Output of a DFT surrogate for possibly hypothetical materials

Compound  Space group  System  Functional  Remark  Result
β-(InxGa1−x)2O3 (x = 0.125)/β-(InxGa1−x)2O3 (x = 0.25), pseudomorphic on β-Ga2O3(−201)  -  -  an ML model of a dielectric-dependent hybrid + SOC  this method failed a lab check  conduction band discontinuity ΔEc (positive if higher in the second layer) -0.13 eV
MgBi2O2 (001)  I4/mmm, #139  -  ML-r²SCAN  -  r²SCAN adsorption energy of H -0.05 eV
Ni9Na2N3  P2_1, #4  -  ML-r2SCAN+rVV10, quasi-harmonic to first order  -  mean linear thermal expansion coefficient at 300 K from r2SCAN 12.2 ×10⁻⁶ K⁻¹
PaVO5  P4/n  (101) surface, from the bulk band edges  ML-r²SCAN  -  E_vac − E_VBM 7.99 eV
Ir3NbBa2 (01-15)  R-3m, #166  -  ML-r²SCAN  -  electron work function 2.57 eV
monolayer SnSe2 on ZrSiTe  -  -  ML-r2SCAN+rVV10 with HSE06 band edges  this method failed a lab check  barrier height ΦBn 0.24 eV
Rh4U3P4 (123)  Immm, #71  -  an ML model of the study of adsorption in HSE06+D4 (starting from r2SCAN's structures)  -  ΔE_ads of O (HSE06-D4) -2.13 eV
Ta2Mn4Ni  R32  neutral Ni vacancy, Ni-rich  ML-r²SCAN  -  formation energy 2.45 eV
LiV3Hg  Cmcm  (151) surface  ML-r²SCAN  -  electron work function 3.72 eV
a-Si95B5 (ρ = 2.381 g/cm³)  -  -  ML-r2SCAN+rVV10  a learned potential made the glass  elastic modulus (E) 121 GPa
film of NiAl(110) on TiO2(101) (rutile structure)  -  -  ML-r2SCAN+rVV10 with HSE06 band edges  -  barrier height ΦBn 0.39 eV
CdMg8Te6Se3  P-1, #2  interstitial tellurium (Te_i) diffusion, path: the easiest  ML-r2SCAN+rVV10 on a learned potential's paths  -  migration energy 0.38 eV